Rough figures, taken from calculations and perturbed at random.

In the case of Rh Σ11(113) with F_i at GB site 1 and F_Rh at the loose GB site, the segregation energy per defect from approximate r2SCAN (Ansatz, relaxing) is about -2.89 eV.
Estimated hole barrier from the lower sheet into the upper for a bilayer with MoSTe on top of WSe2 (remark: this method failed a lab check: barrier for holes) (approximate r2SCAN+rVV10 with HSE06 band edges): -0.99 eV.
For a solid solution of lithium in cobalt at a temperature of 450 K, the approximate r2SCAN segregation energy at the deepest site is -0.49 eV.
The short answer is that the approximate r2SCAN lowest energy found relative to the nearest pair (charge +2, 4.16 Å apart) for a defect pair of a Cl-for-O substitution and a Hf-for-Al substitution in corundum (Al2O3) is about -0.04 eV.
The approximate r2SCAN+rVV10 with HSE06 band edges number for the hole barrier of a trigonal PtSe2(0001)/rhombohedral SnSb2Te4(0001) stack (remark: this method failed a lab check: a barrier's change between two metals on one substrate) is 0.0 eV.
The approximate r2SCAN+rVV10 with HSE06 band edges prediction for the electron barrier from the lower sheet into the upper of a bilayer with GaSe on top of BiOI is 1.66 eV.
For Al0.5Ga0.5As on (001) GaAs with O substitution for As at the interface (0.78×10¹⁴ cm⁻²), the segregation energy (from the interior of Al0.5Ga0.5As) at the approximate r2SCAN level of theory is about 0.1 eV.
At the approximate HSE06 level, the transition level below conduction band (-2/-3) for Hf on Si's site next to Si on N's site in β-Si3N4 (P63/m) (remark: some electrons of Hf_Si–Si_N(-3) may be the host's own) is 0.39 eV.
Applied to the B-on-Ga or B-on-In substitutional defect at the interface of In0.5Ga0.5P on (001) GaAs (0.78×10¹⁴ cm⁻²), approximate r2SCAN gives the segregation energy (from the interior of GaAs) as -0.05 eV.
For the interface of AlAs0.8125P0.1875 with Ge, (110) orientation, at the in-plane lattice constant of Ge, approximate HSE06 + SOC gives the hole barrier from the first layer into the second as -1.5 eV.
For a defect pair of an interstitial H atom and an interstitial O atom in beta-Si3N4, approximate HSE06 gives the metastable transition level below conduction band (+1/0) as 4.21 eV.
As for Cr migration by the interstitial mechanism in BeO (P63mc, wurtzite, charge +3, unpaired electrons: 3), the upper bound on the migration barrier (in all three dimensions) with approximate r2SCAN comes out at 2.81 eV.
[approximate HSE06] The binding energy (positive if they attract) (Fermi level at the conduction band's bottom) for a defect pair of a Ge-for-Al substitution and a vacant Al site in wurtzite AlN (P6_3mc) (remark: v_Al can rearrange into a lower defect) is 0.0 eV.
When a defect pair of a substitutional As dopant and a vacancy in diamond (C) is treated with approximate HSE06, the transition level below conduction band (+1/0) is about 4.76 eV.
When a Ni/ZnO(0001) stack (remark: this method failed its lab check) is treated with approximate r2SCAN with HSE06 band edges, the hole barrier is about 1.5 eV.
What does approximate r2SCAN give for the upper bound on the migration barrier (in all three dimensions) of vacancy-assisted diffusion of substitutional C on O sites in monoclinic HfO2 (P2_1/c, net charge 0)? 2.80 eV.
The approximate HSE06 value of the migration barrier (along [1 0 0]) for Cr migration by the interstitial mechanism in HfZrO4 (Pc, ordered ferroelectric, charge +3, unpaired electrons: 3) is about 3.9 eV.
Our approximate HSE06 estimate of the binding energy (positive if they attract) (Fermi level at the conduction band's bottom) for Cd on In's site next to O on P's site in zinc-blende InP (F-43m) is 0.9 eV.
